# Surrogate-model predictions (not calculations)

Calculations on Nd6CO7 (P312) with ML-HSE06 hybrid DFT (remark: 4f levels left out) yield an estimated band gap E_g of 1.72 eV.

Calculations on LaWAs3 (P1, triclinic) with an ML model of an optimally tuned hybrid with spin-orbit coupling yield an estimated band gap E_g of 0.22 eV.

Calculations on the amorphous SiO2/HfO2 interface modified by an oxide layer of 50 at.% Mg and 50 at.% Zr on a cation basis with ML-r2SCAN meta-GGA (remark: a learned potential made the glass; this method failed a lab check; the HfO2 is largely crystalline) yield a V_t shift of -0.186 V.

With ML-r2SCAN meta-GGA, we obtain for Nb5Si3 on 3C-SiC(001) an interfacial energy of 2.41 J/m2.

Calculations on RhSbO3 (C2/c, monoclinic) with ML-r2SCAN+rVV10 (remark: without LO-TO splitting) yield a highest Γ-point phonon frequency of 704 cm⁻¹.

With ML-r2SCAN meta-GGA, we obtain for Li on top of In2AsP (110) an interfacial energy of -3.25 J/m2.

Calculations on Sr6SiSn2O12 (I-4, tetragonal) (calculated at 300 K) with ML-r2SCAN meta-GGA yield a κ_lat without phonon-isotope scattering of 1.64 W/(m K).

Calculations on ordered CdSb0.125As0.5P0.375 (P212121, orthorhombic) with ML-r2SCAN meta-GGA yield a hole effective mass of 0.51 m₀.